Machine-learning estimates, not calculations

Sr(001) deposited on C-terminated Ti3AlC(111) by surrogate r²SCAN+rVV10 (remark: this method has passed no lab check, and failed one on pairs that react) → W_sep 2.19 J m⁻²
Ce(001) deposited on AlPO4(10−12) by surrogate r²SCAN+rVV10 (remark: this method failed a lab check: a work of adhesion's change between two substrates) → W_sep 1.61 J m⁻²
Fm-3m TiC(100) on Pnma BaBr2(100) by surrogate r²SCAN+rVV10 (remark: this method failed a lab check: work of separation) → W_sep 0.3 J m⁻²
WC(11-20) [P-6m2] grown on MgI2(0001) [P-3m1] by surrogate r²SCAN+rVV10 (remark: this method failed a lab check: work of separation) → W_sep 0.39 J m⁻²
Ta3S2(010) [Aem2] grown on Si(110) [Fd-3m] by surrogate r²SCAN+rVV10 (remark: this method failed a lab check: work of separation) → W_sep 0.85 J m⁻²
RbTbSe2(10-14) [R-3m] grown on Na2Se(111) [Fm-3m] by surrogate r²SCAN+rVV10 → W_sep 0.44 J m⁻²
TiN(001) on W-ended W2B(001) (CuAl2 structure) by surrogate r²SCAN+rVV10 (remark: this method has passed no lab check, and failed one on pairs that react) → W_sep 3.25 J m⁻²
Cd(10-10) [P6_3/mmc] grown on TiSi2(111) [Fddd] by surrogate r²SCAN+rVV10 → W_sep 1.29 J m⁻²